Machine-learned estimates follow: all values approximate what the named method would give, and none is a calculation or measurement. Some random noise has been added.

According to surrogate HSE06, the binding energy (positive if they attract) (between neutral defects) for the complex formed by Na at an interstitial site and Li at an interstitial site in C-type Y2O3 equals 0.49 eV.
Going by surrogate HSE06, the binding energy (positive if they attract) (between neutral defects) for the Mo_i–P_C center in 4H-silicon carbide (#186) should be 0.97 eV.
System: a defect pair of an Y substitutional on Sr and a Si substitutional on O in tetragonal SrTiO3 (I4/mcm); functional: surrogate HSE06; binding energy (energy released on pairing) for neutral defects: about 1.8 eV.
Surrogate HSE06 predicts the E<sub>bind</sub> (neutral defects, positive means attraction) for the titanium interstitial paired with substitutional molybdenum on the boron site in cubic BAs (F-43m) to be 2.7 eV.
Evaluating the binding energy (positive if they attract) (between neutral defects) for a vacancy of O next to Cl on O's site in monoclinic ZrO2 (P21/c) with surrogate HSE06 gives 0.1 eV.
Surrogate HSE06 predicts the pair binding energy (neutral pair from neutral constituents, energy released on pairing) for the Zrᵢ–As_{O} center in monoclinic HfO₂ to be 4.0 eV.
The surrogate HSE06 functional places the pairing energy (neutral pair from neutral constituents, isolated defects minus complex) for Sc on Ti's site next to interstitial Mo in rutile TiO2 (P42/mnm) at 3.62 eV.
Result for a defect pair in single-layer WS2 with one chromium atom adsorbed on the sheet next to one nitrogen atom adsorbed on the sheet, surrogate HSE06 level, pairing energy (isolated neutral defects minus neutral pair, positive if bound): 4.24 eV.
